UIrSi (Pnma), (101) slab by ML-RPBE -> adsorption energy of CO by RPBE -1.41 eV
Ti2ZrO6 (P42/mnm) by ML-DFT-r2SCAN -> electronic permittivity by r2SCAN 6.04